These calculated values have been blurred a little, so none is exact.

For a complex of substitutional carbon on the nitrogen site and substitutional lithium on the aluminum site in AlN (remark: C_N–Li_Al(+2) has rearranged away from the named sites; C_N–Li_Al can rearrange into a lower defect), the approximate PBE0 (+2/-1) transition level above the valence band is about 2.01 eV.
For reference, the approximate DFT (r2SCAN) segregation energy normalised per defect for the Cu Σ17(410) GB with a loose-site vacancy is 0.11 eV.
In the case of V_Hf-mediated Ti_Hf diffusion in monoclinic HfO2 (No. 14, 4- charge state), the activation barrier for 3D migration (upper bound) from approximate DFT (r2SCAN) is 3.8 eV.
What does approximate HSE06 with spin–orbit coupling give for the conduction band discontinuity ΔE_c (positive if higher in GaAs) of Al0.875Ga0.125As0.875Sb0.125/GaAs (substrate: GaAs(001))? about -0.2 eV.
The approximate DFT (r2SCAN) result for the energy with respect to the main interfacial site when replacing Ge in the first atomic layer of germanium of Pb substituting for Ge or Si at the Ge/Si(110) heterointerface (1.59×10¹⁴/cm²) is -0.1 eV.
If approximate r²SCAN (Ansatz, on VASP's structure) is used for Si0.5Ge0.5 contacted by amorphous Ti0.50(Si,Ge)0.50 (sample 4) with Ga in place of Ge at site 3 of plane 4 (neighboring atoms: 1 Ge, 3 Si), the resulting segregation energy with respect to a bulk site is -0.37 eV.
Question: For Cl on O's site next to Mg on Zr's site in monoclinic ZrO2 (P21/c) (remark: the host may rearrange around Cl_O–Mg_Zr(+1)), what is the metastable (+1/0) donor level above the valence band in approximate DFT (r2SCAN)? Answer: about 1.0 eV.
Within approximate hybrid DFT (HSE06), the barrier to long-range migration in three dimensions for migration of the silver interstitial in zinc-blende BN (No. 216, 1+ charge state) comes to about 1.30 eV.
Approximate hybrid DFT (HSE06) | a vacancy of Ga next to interstitial H in InGaZnO4 (P2/m, an ordered alloy) (remark: the host may rearrange around v_Ga–H_i(0); the host may rearrange around v_Ga(0); v_Ga can rearrange into a lower defect) | complex binding energy for neutral pair from neutral constituents (positive = bound) | 2.98 eV
If you need the conduction band discontinuity ΔE_c (positive if higher in ZrSSe) for a vertical ZrSSe/GaTe heterostructure of monolayers, approximate r²SCAN+rVV10 with HSE06 band edges gives about -1.67 eV.
For a system consisting of a substitutional N impurity (As or P site) at the In0.5Ga0.5P/GaAs(001) interface (0.78×10¹⁴/cm²), the approximate DFT (r2SCAN) bulk-to-interface segregation energy ΔE_seg (GaAs bulk reference) is -0.2 eV.
Approximate r²SCAN+rVV10 with HSE06 band edges Φ_Bn for the FeB-type ZrGe (010)/rhombohedral MgPdF6 (01-12) contact (remark: this method failed a lab check: a barrier's change between two metals on one substrate): about 0.77 eV.
Density functional theory with approximate hybrid DFT (HSE06) puts the complex binding energy for neutral pair from neutral constituents (positive = bound) for Be on Ga's site next to Sn on Ga's site in β-Ga2O3 (C2/m) at 3.51 eV.
The approximate r²SCAN (VASP, relaxed) prediction for the segregation energy with respect to a bulk site of the Si0.5Ge0.5/amorphous Ti0.50(Si,Ge)0.50 interface (sample 2) with As in place of Si at site 1 of layer 5 (neighboring atoms: 2 Ge and 2 Si) is about -0.4 eV.
In the case of a complex of arsenic on a lattice site and phosphorus on a lattice site in cubic diamond (C), the lowest energy found at a separation of 3.56 Å relative to the nearest-neighbor pair (charge state +2) from approximate DFT (r2SCAN) is about -2.11 eV.
